Learned estimates of DFT results for materials that may not exist

When the H interstitial in monoclinic Bi2S3 (C2/m, No. 12) is calculated with ML-r²SCAN+rVV10 with HSE06 band edges (remark: further charges may be stable), the ε(+/0) − Ev is 1.4 eV.

We ran ML-HSE on an Al substitutional on Mg in orthorhombic ordered MgSe0.8Te0.2 (Immm, No. 71) (remark: further charges may be stable) and found that its ε(+/0) − Ev is 1.7 eV.

When Al on Zn's site in Cu2ZnSnSe4 (I-4) is calculated with ML-HSE (remark: further charges may be stable), the ε(+/0) − Ev is 0.8 eV.

We ran ML-r²SCAN with HSE06 band edges on a Cr substitutional on Hf in trigonal Hf2(CN2)N2 (P-3m1, No. 164) (remark: further charges may be stable) and found that its ε(+/0) − Ev is 0.9 eV.

When a S self-interstitial in hexagonal La3MnAlS7 (P63, No. 173) is calculated with ML-r²SCAN+rVV10 with HSE06 band edges (remark: further charges may be stable), the ε(+/0) − Ev is 0.6 eV.

We ran ML-HSE on a Nb substitutional on Hf in orthorhombic HfO2 (Pbca, No. 61) (remark: further charges may be stable) and found that its ε(+/0) − Ev is 3.7 eV.

When antisite Se on the Zn sublattice in monoclinic Zn8Se7O (Cc, No. 9) is calculated with ML-HSE (remark: further charges may be stable), the ε(+/0) − Ev is 0.5 eV.

We ran ML-HSE on interstitial Ga in BiGa3Se6 (P21/m) (remark: further charges may be stable) and found that its ε(+/0) − Ev is 1.5 eV.

We ran ML-r²SCAN with HSE06 band edges on a Te substitutional on P in tetragonal ordered Mg0.5Cd0.5SiP2 (I-4, No. 82) (remark: further charges may be stable) and found that its ε(+/0) − Ev is 2.0 eV.

When interstitial S in Zn4CdS5 (I-4m2) is calculated with ML-HSE (remark: further charges may be stable), the ε(+/0) − Ev is 0.6 eV.

When a Ce substitutional on Zn in cubic ordered Mg0.75Zn0.25O (P-43m, No. 215) is calculated with ML-HSE (remark: further charges may be stable), the ε(+/0) − Ev is 4.4 eV.

We ran ML-r²SCAN+rVV10 with HSE06 band edges on antisite Te on the In sublattice in monoclinic ordered Rb0.75Na0.25InTe0.5Se1.5 (C2/c, No. 15) (remark: further charges may be stable) and found that its ε(+/0) − Ev is 0.9 eV.

When antisite S on the Rb sublattice in orthorhombic RbY2CuS4 (Cmcm, No. 63) is calculated with ML-HSE (remark: further charges may be stable), the ε(+/0) − Ev is 0.4 eV.

We ran ML-HSE on Al on Zn's site in ZnGeO3 (R-3) (remark: further charges may be stable) and found that its ε(+/0) − Ev is 4.5 eV.

We ran ML-HSE on O vacancy in C6H5N3O3 (P21/c) (remark: further charges may be stable) and found that its ε(+/0) − Ev is 0.2 eV.

When antisite N on the Mn sublattice in monoclinic ZnMn2WN4 (P21/c, No. 14) is calculated with ML-DD-RSH-CAM (remark: further charges may be stable), the ε(+/0) − Ev is 1.3 eV.